Surrogate-model predictions

ML-estimated r2SCAN+rVV10 predicts that InSb(100) (F-43m) deposited on Ba2PCl(10-14) (R-3m) has a work per unit area to separate the interface into two free surfaces of 0.78 J/m².

ML-estimated r2SCAN+rVV10 predicts that Sn(110) (I41/amd) deposited on Au(100) (Fm-3m) has a work per unit area to separate the interface into two free surfaces of 2.03 J/m².

ML-estimated r2SCAN+rVV10 gives Hf2S(10-10) (P63/mmc) deposited on C(0001) (P63/mmc) a work per unit area to separate the interface into two free surfaces of 0.34 J/m².

ML-estimated r2SCAN+rVV10 predicts that Ba(110)/wurtzite-structured AlN(11−20) (remark: this method failed its lab check) has a reversible work per unit area to separate the interface into two free surfaces of 1.19 J/m².

ML-estimated r2SCAN+rVV10 predicts that Fm-3m Al(111) on P4/mbm V3B2(100) has a work per unit area to separate the interface into two free surfaces of 3.8 J/m².

ML-estimated r2SCAN+rVV10 predicts that Na(110)/bismite-structured Bi2O3(010) (remark: this method failed a lab check: a work of adhesion's change between two substrates) has a reversible work per unit area to separate the interface into two free surfaces of 0.61 J/m².

ML-estimated r2SCAN+rVV10 predicts that YRh2(110) (Fd-3m) deposited on Al(100) (Fm-3m) has a work per unit area to separate the interface into two free surfaces of 4.08 J/m².

ML-estimated r2SCAN+rVV10 gives CaAg(001) (Cmcm) deposited on BAs(110) (F-43m) (remark: this method failed a lab check: work of separation) a work per unit area to separate the interface into two free surfaces of 1.6 J/m².

ML-estimated r2SCAN+rVV10 gives Cu2O(110) (Pn-3m) deposited on BaMgF4(010) (Cmc21) a work per unit area to separate the interface into two free surfaces of 0.83 J/m².

ML-estimated r2SCAN+rVV10 predicts that Pr2O2S(0001) (P-3m1) deposited on Bi2O2Te(101) (I4/mmm) has a work per unit area to separate the interface into two free surfaces of 0.57 J/m².

ML-estimated r2SCAN+rVV10 predicts that AuSn(0001) (P63/mmc) deposited on TiAl3(112) (I4/mmm) has a work per unit area to separate the interface into two free surfaces of 2.53 J/m².

ML-estimated r2SCAN+rVV10 gives MoC(10-10) (P-6m2) deposited on ZnSe(110) (F-43m) (remark: this method failed a lab check: work of separation) a work per unit area to separate the interface into two free surfaces of 0.96 J/m².